Estimates, from a fitted model

# ML-estimated highest optical phonon frequency [cm-1]; ML-estimated Young's modulus [GPa]; ML-estimated point of fusion [kelvins]; ML-estimated total thermal conductivity [W/(m K)]; ML-estimated modulus of rigidity [GPa]
AgBiSe6V2 is 309, 46.1, 1087, 0.64, 17.6
WO2.08F0.92 is 959, 162, 1347, 22, 64
Zn0.73Mn0.27Se is 232, 62, 1505, 4.2, 23.0
La3CdN is 279, 85, 1456, 13, 32.7
Ni(FeF4)F is 624, 98, 1121, 4.2, 39.7
CrH2O5Te is 2145, 116, 1068, 3.3, 46.8
CoSiPO5 is 1235, 137, 1371, 3.8, 54
I41/a ClH4BrO4 is 2974, 16.3, 266, 1.0, 6.3
BrH4O4Ta is 3441, 40.5, 663, 1.5, 16.0
Cs2As5 is 315, 15.4, 836, 0.79, 6.0
C6CrLi2N6Na is 2138, 27.7, 663, 2.1, 11.3
B6Cl2FeH4N2 is 2874, 43.5, 781, 3.5, 17.4
SnGe2 is 267, 85, 793, 12, 36.2
CoCu2O8Tm3 is 677, 153, 1865, 2.9, 57
Cd0.44Zn0.56Se is 224, 59, 1469, 3.2, 21.4
As3Na is 296, 26.1, 694, 1.7, 10.2